Approximate values from a learned model for materials that may not exist (not first-principles results).

crystal  space group  case  functional  energy to exchange two nearby atoms [eV]
triclinic europium indium tungsten oxide Eu$_3$InW$_4$O$_{14}$  P$\bar{1}$, No. 2  one tungsten and one europium atom with their lattice sites swapped, charge: 0  ML-r2SCAN  3.72
orthorhombic Ca$_2$GaAsN$_4$  Pmn2$_1$, No. 31  one gallium and one calcium atom with their lattice sites swapped, charge: 0  ML-r2SCAN  0.91